# Estimates from a network trained on simulations (not first-principles results)

| Compound | Symmetry | Method | Remark | Result |
|---|---|---|---|---|
| K4BeP14 | No. 1 | ML-DFT (r2SCAN) | - | static relative permittivity 8.3 |
| CoSiN2 | No. 33 | ML-r2SCAN+rVV10 | - | compression modulus 218 GPa |
| In0.75Al0.1875Ga0.0625As/In0.8125Ga0.1875As0.875Sb0.125 on InAs(001) | - | ML-HSE06+SOC | this method failed a lab check | CBM of In0.8125Ga0.1875As0.875Sb0.125 relative to In0.75Al0.1875Ga0.0625As -0.21 eV |
| a-Ge29As7Se64 (at.%) | - | ML-DFT (r2SCAN) | a learned potential made the glass | εs 8.9 |